A fitted model's guesses for real and hypothetical materials.

## amorphous Se0.74B0.24Sn0.02
ML-r2SCAN+rVV10 results
remark: a learned potential made the glass
average coordination number Z: 2.8

## amorphous Si0.73Nb0.17P0.1
ML-r2SCAN meta-GGA results
remark: a learned potential made the glass
average coordination number Z: 7.3

## amorphous Se0.65S0.26Sb0.09
ML-r2SCAN+rVV10 results
remark: a learned potential made the glass
average coordination number Z: 2.1

## amorphous Cu0.61Zr0.24W0.1B0.05
ML-r2SCAN meta-GGA results
remark: a learned potential made the glass
average coordination number Z: 11.9

## amorphous N0.84B0.09Nb0.07
ML-r2SCAN meta-GGA results
remark: a learned potential made the glass
average coordination number Z: 4.5

## amorphous silicon-carbon-nitrogen-hydrogen (45 at.% Si, 7 at.% C, 21 at.% N and 27 at.% H, ρ = 2.202 g/cm³)
ML-r2SCAN+rVV10 results
remark: a learned potential made the glass; the potential biases the coordination
average coordination number Z: 3.7

## amorphous Ca0.73In0.17S0.07Sb0.03
ML-r2SCAN+rVV10 results
remark: a learned potential made the glass
average coordination number Z: 10.8

## amorphous Si0.63Pd0.29H0.08 (ρ = 2.582 g/cm³)
ML-r2SCAN+rVV10 results
remark: a learned potential made the glass; the potential biases the coordination
average coordination number Z: 4.6